In place of calculations or measurements, all entries below give a machine-learned model's estimate of what the named method would yield. Some random noise has been added.

For the film-substrate work of separation (including relaxation, with the impurity remaining on the surface where it is more stable) of a film of RuAl(110) on MgAl2O4(001) (spinel structure) with Cl at a coverage of 0.55 ML at the interface (remark: this method failed a lab check: a work of adhesion's change between two substrates), estimated r2SCAN+rVV10 yields about 0.3 J/m2.
The estimated HSE06 result for the pair binding energy (energy of the isolated neutral defects minus that of the neutral pair) of the Ag_i defect and substitutional Ca in adjacent positions in the Si lattice is 2.8 eV.
We consider Zn on a host lattice site in the interfacial region of La5Si3/Si(001) (remark: an idealized interface), for which the estimated r2SCAN interfacial segregation energy is -1.63 eV.
Method: estimated r2SCAN; property: energy of segregation (dopant at the optimal interface site minus dopant in the semiconductor); structure: the Er/Si(001) heterointerface hosting an extra O atom between lattice sites (remark: an idealized interface); value: -3.6 eV.
The value we adopt for the estimated r2SCAN interfacial segregation energy of W (bcc) on Ge(111) with an extra Zr atom between lattice sites at the interface (remark: an idealized interface) is -3.04 eV.
The estimated HSE06 number for the neutral-pair binding energy of a pair of adjacent defects in germanium comprising one Zn atom in place of a host Ge atom and Ta at an interstitial site is about 1.69 eV.
Our estimated HSE06 estimate of the defect-defect binding energy for Ag at a site normally held by Ge and a single F atom replacing Ge on neighbouring sites in SiGe, ordered as zinc blende (the real alloy is random) (remark: all defects neutral) is 1.9 eV.
